Estimates, from a fitted model

Columns: ML-estimated elastic modulus [GPa]; ML-estimated shear modulus G [gigapascals]; ML-estimated volume per atom [Å³ per atom]
Mg3Er2Si2Ge is 129 55 20.9
Hf0.21Ti0.79 is 115 43.6 18.61
Gd4Ce2Br2O9 is 119 46.6 16.50
H4TeN2F6 is 16.4 6.5 11.71
Ag2S0.9Se0.1 is 28.1 10.6 19.35
Al2Mn3Si3 is 224 89 13.01
Li2Sn2O5 (Ccc2) is 159 64 11.04
Ni4Sb8Sn4 is 103 39.8 22.7